Rough figures, taken from calculations and perturbed at random

* 4H-SiC (P63mc), As on Si's site next to a vacancy of C: approximate HSE06 donor level (+1/0) above E<sub>v</sub> 2.11 eV
* zinc-blende AsGa (F-43m, #216), As-As pair (As<sub>Ga</sub>–As<sub>Ga</sub>): approximate HSE06 complex binding energy (As<sub>Ga</sub><sup>+1</sup> + As<sub>Ga</sub><sup>+2</sup> ⇌ (As<sub>Ga</sub>-As<sub>Ga</sub>)<sup>+3</sup>, positive if bound) -0.05 eV
* zinc-blende GaP (F-43m), Cd on Ga's site next to S on P's site: approximate HSE06 complex binding energy (neutral pair from neutral constituents, positive if bound) 2.53 eV
* ferroelectric orthorhombic HfO<sub>2</sub>, Ta-La pair (Ta<sub>Hf</sub>–La<sub>Hf</sub>): approximate HSE06 (remark: some electrons of La_Hf–Ta_Hf(-6) may be the host's own; La_Hf–Ta_Hf(-6) may not be converged; some electrons of Ta_Hf(-5) may be the host's own; Ta_Hf(-5) may not be converged) complex binding energy (La<sub>Hf</sub><sup>-1</sup> + Ta<sub>Hf</sub><sup>-5</sup> ⇌ (La<sub>Hf</sub>-Ta<sub>Hf</sub>)<sup>-6</sup>, positive if bound) -0.12 eV
* molybdenite (MoS<sub>2</sub>) (P6<sub>3</sub>/mmc, #194), Nb-N pair (Nb<sub>Mo</sub>–N<sub>S</sub>): approximate HSE06 complex binding energy (E<sub>F</sub> at midgap, positive if bound) -0.2 eV
* InGaZnO4 (P2/m), Al on Ga's site next to Sn on In's site, an ordered alloy: approximate HSE06 complex binding energy (neutral pair from neutral constituents, positive if bound) -0.2 eV
* GaSb (F-43m, #216), diffusion of interstitial C, zinc-blende, charge state 0: approximate r2SCAN 3D migration barrier 0.17 eV
* α-Al<sub>2</sub>O<sub>3</sub> (R-3c, #167), vacancy-F pair (V<sub>Al</sub>–F<sub>O</sub>): approximate HSE06 (remark: F_O–v_Al(+3) can rearrange into a lower defect; the host may rearrange around F_O–v_Al(+3); the host may rearrange around F_O–v_Al(+2)) triple donor level (+3/+2) above E<sub>v</sub> -0.62 eV